These calculated values have been blurred a little, so none is exact.

Next is a bilayer with GeS on top of PtSSe, where approximate r²SCAN+rVV10 with HSE06 band edges puts the barrier height for electrons going from PtSSe to GeS at about 1.10 eV.
Next is InSe on SnS, where approximate r²SCAN+rVV10 with HSE06 band edges puts the barrier height for electrons going from SnS to InSe at -1.10 eV.
Density functional theory with approximate r²SCAN+rVV10 with HSE06 band edges puts the barrier height for electrons going from PtS2 to WSeS for a bilayer with WSeS on top of PtS2 at 0.17 eV.
Evaluating the barrier height for electrons going from Bi2Te2Se to PtSe2 for PtSe2 on Bi2Te2Se with approximate r²SCAN+rVV10 with HSE06 band edges gives about 0.68 eV.
If approximate r²SCAN+rVV10 with HSE06 band edges is used for Mo0.75W0.25Te2 on MgAl2Se4, the resulting barrier height for electrons going from MgAl2Se4 to Mo0.75W0.25Te2 is about -0.28 eV.
Checked the approximate r²SCAN+rVV10 with HSE06 band edges barrier height for electrons going from MgPSe3 to MoS2 for a bilayer with MoS2 on top of MgPSe3 and got -0.88 eV.
The approximate r²SCAN+rVV10 with HSE06 band edges functional places the barrier height for electrons going from Mo0.25W0.75Te2 to WS2 for a bilayer with WS2 on top of W0.75Mo0.25Te2 at about -0.45 eV.
For a bilayer with AlOCl on top of SnO, the barrier height for electrons going from SnO to AlOCl at the approximate r²SCAN+rVV10 with HSE06 band edges level of theory is about 0.6 eV.
Note that the approximate r²SCAN+rVV10 with HSE06 band edges barrier height for electrons going from WS2 to MoS2 for MoS2 on WS2 is -0.26 eV.
In approximate r²SCAN+rVV10 with HSE06 band edges, the barrier height for electrons going from WTe2 to ZrSe2 associated with a bilayer with ZrSe2 on top of WTe2 (remark: unreliable, as it has next to no gap) is about -1.4 eV.
The approximate r²SCAN+rVV10 with HSE06 band edges value of the barrier height for electrons going from WTeS to SnS for a bilayer with SnS on top of WTeS is 0.95 eV.
Evaluating the barrier height for electrons going from PbI2 to WTe2 for a bilayer with WTe2 on top of PbI2 with approximate r²SCAN+rVV10 with HSE06 band edges gives about 0.6 eV.
